Predictions of a model fitted to DFT for real and hypothetical materials (not first-principles results):

ML-r²SCAN with HSE06 band edges run on GaAs(110) covered by V2C (remark: this method failed a lab check) finished: n-SBH = 0.47 eV